Estimates, from a fitted model

ML-estimated heat of formation [eV/atom]:
Ti1.96Se2.8Te0.2 | -1.27
As₃Sc₅ | -1.27
LiCo(SiO3)2 | -2.62
Cu3AsSb3 | -0.06
La₀.₉₅Sc₀.₀₅N₀.₉₄ | -1.60
Cl₁₁EuLu₃ | -2.59
BrO₈Ru₂Sm₃ | -2.60
SrNb2F12 | -3.43
VSe₀.₅₂S₀.₅₂₃ | -1.03
Nb₃.₇Ge₀.₃ | -0.11
HfLu₄Te₈ | -1.33
AgCl₆InRb₂ (#225) | -1.63
CaCd₂ | -0.32
MoSb | -0.07
FeH2 | 0.00
Ce₃Sb₄ | -1.14
AlMg | -0.03
Cl₈CuK₂Sn | -1.46
Cl₅FeHg₇Te₆ | -0.47
ErGeRu₂ | -0.62
LaO (lanthanum monoxide) | -3.13
AgS₃ | -0.04
Rh₇Ti | -0.32
SbTb₃ | -0.74
Li24Ge136 | -0.06
YSb2 | -0.86
F₃OTa | -3.27
CdP | -0.17
GeLi₂ (#63) | -0.34
AgBr₂Li | -1.14
Cl₁₂I₃ScTc₃ | -1.08
Ni₁.₂₅Pd₀.₇₅ | -0.04